Output of a DFT surrogate for known or invented materials (not simulated directly)

When Cu6Hg3AsRu2Se12 in P2_1 is calculated with ML-r2SCAN meta-GGA, the modulus of elasticity in shear is 21.9 GPa.
We ran ML-r2SCAN+U on Ag2MgSiO4 in P2/m (remark: without LO-TO splitting) and found that its ω_max(Γ) is 789 1/cm.
When Sc4MgRh in F-43m is calculated with ML-r2SCAN meta-GGA, the B_0 is 71 GPa.
When a-BaO-SiO2 (molar ratio 67:33) is calculated with ML-r2SCAN+rVV10 (remark: a learned potential made the glass), the Young's modulus is 47.1 GPa.
We ran ML-r2SCAN meta-GGA on an isolated Te impurity in Pd and found that its heat of solution ΔH_sol from the pure element is -0.84 eV.
When Ta3Cr8Si8 in Pnma is calculated with ML-r2SCAN meta-GGA, the resistivity ρ at 300 K is 150 μΩ·cm.
When C6H12AuCl8O8 in P-1 is calculated with ML-r2SCAN+rVV10, the hole effective mass is 10.7 m₀.
We ran ML-r2SCAN meta-GGA on Fe3Cr/HfO2 (remark: a learned potential made the glass; this method failed a lab check) and found that its metal gate effective work function is 4.09 eV.